Approximate values from a learned model for real and hypothetical materials:

ML-r2SCAN+rVV10 run on Li(110) on IrO2(110) (rutile structure) (remark: this method failed a lab check) finished: work of separation = 3.87 J/m²
ML-r2SCAN+rVV10 run on Cr(110) deposited on V-ended V3Si(001) (remark: this method failed a lab check) finished: work of separation = 4.19 J/m²
ML-r2SCAN+rVV10 run on Sr(111) on Ti-ended Ti5Si3(10−11) (Mn5Si3 structure) (remark: this method failed a lab check) finished: work of separation = 1.75 J/m²
ML-r2SCAN+rVV10 run on Sr(111) deposited on Ca-ended CaTiO3(010) (remark: this method failed a lab check) finished: work of separation = 1.03 J/m²